Approximate values from a learned model for real and hypothetical materials (not first-principles results):

When Ga2HfBr4Cl2 (C2/m) is calculated with ML-r2SCAN+rVV10, the hole mass is 1.2 m_e.

When SrCu2(BO3)2 (I-42m) is calculated with ML-r2SCAN+U, the hole mass is 4 m_e.